Machine-learning estimates, not calculations

ML-estimated r2SCAN+rVV10 gives a tetragonal Nb4N5(001)/tetragonal Zr9S2(001) stack an interface separation energy of 3.46 J/m^2.

ML-estimated r2SCAN+rVV10 predicts that an orthorhombic Hf3AlN(021)/orthorhombic CrB(010) stack has an interface separation energy of 5.28 J/m^2.

ML-estimated r2SCAN+rVV10 gives a cubic Na3OCl(110)/rhombohedral KErTe2(10-14) stack an interface separation energy of 0.7 J/m^2.

ML-estimated r2SCAN+rVV10 predicts that F-43m GaAs(110) on I41/a BaMoO4(001) has an interface separation energy of 0.56 J/m^2.

ML-estimated r2SCAN+rVV10 gives a film of La(111) on Si-ended Mo3Si(110) (A15 structure) (remark: this method has passed no lab check, and failed one on pairs that react) a work of interfacial separation per unit area of 2.88 J/m^2.

ML-estimated r2SCAN+rVV10 gives an orthorhombic TaIrTe4(001)/rhombohedral YOF(0001) stack (remark: this method failed a lab check: work of separation) an interface separation energy of 0.32 J/m^2.

ML-estimated r2SCAN+rVV10 predicts that a cubic Pt(110)/orthorhombic SnS(100) stack (remark: this method failed a lab check: work of separation) has an interface separation energy of 2.28 J/m^2.

ML-estimated r2SCAN+rVV10 gives a hexagonal Ti2GaC(0001)/cubic InTe(110) stack an interface separation energy of 2.94 J/m^2.